Estimates from a network trained on simulations for possibly hypothetical materials:

compound & theory & rigid work of separation [J m-2] \\
\hline
W(110)/1L-Bi₂Se₃ junction & ML-r2SCAN+rVV10 & 4.90 \\
Zn(0001)/1L-HfSe₂ junction & ML-r2SCAN+rVV10 & 0.49 \\
monolayer WSSe (Se side down) on IrTe2 & ML-r2SCAN+rVV10 & 0.31 \\
Pd(110)/1L-BiOCl junction & ML-r2SCAN+rVV10 & 0.83 \\
monolayer PbI2 on ZrC(100) & ML-r2SCAN+rVV10 & 0.30 \\
monolayer HfSe2 on Y(10-10) & ML-r2SCAN+rVV10 & 2.08 \\
Ca₂N/1L-h-BN junction & ML-r2SCAN+rVV10 & 0.42 \\
Zn(101̄0)/1L-PbI₂ junction & ML-r2SCAN+rVV10 & 0.25 \\
monolayer GeS on Td-WTe2 & ML-r2SCAN+rVV10 & 0.30 \\
HfSiS/1L-ZrS₂ junction & ML-r2SCAN+rVV10 & 0.27 \\
monolayer BiOCl on NiSi2(110) & ML-r2SCAN+rVV10 & 0.27 \\
NbS₂/1L-ZrSe₂ junction & ML-r2SCAN+rVV10 & 0.27 \\
NbN(100)/1L-SnSe junction & ML-r2SCAN+rVV10 & 1.52 \\
TiS₂/1L-ZrS₂ junction & ML-r2SCAN+rVV10 & 0.25 \\
RhTe₂/1L-Bi₂Te₃ junction & ML-r2SCAN+rVV10 & 0.32 \\
monolayer SnSe on Cu(111) & ML-r2SCAN+rVV10 & 1.11 \\
Sn(100)/1L-ZrNCl junction & ML-r2SCAN+rVV10 & 0.29 \\
Sn(100)/1L-WSSe (S side down) junction & ML-r2SCAN+rVV10 & 0.39 \\
TaC(100)/1L-SnSe junction & ML-r2SCAN+rVV10 & 0.85 \\
PdTe₂/1L-ZrSe₃ junction & ML-r2SCAN+rVV10 & 0.32 \\
VTe₂/1L-BiOBr junction & ML-r2SCAN+rVV10 & 0.23 \\
ZrC(100)/1L-InSe junction & ML-r2SCAN+rVV10 & 0.48 \\
TaC(100)/1L-MoSSe (Se side down) junction & ML-r2SCAN+rVV10 & 0.64 \\
monolayer BiOCl on NbS2 & ML-r2SCAN+rVV10 & 0.22 \\